Output of a DFT surrogate for real and hypothetical materials

Ag(100)/CoGa(110) | ML-r2SCAN+rVV10 (remark: this method failed a lab check) | work of separation (WoS): 2.4 J/m^2
Pnnm CuSe2(010) on R-3c Zr3O(10-11) | ML-r2SCAN+rVV10 (remark: this method failed a lab check) | work of separation (WoS): 3.9 J/m^2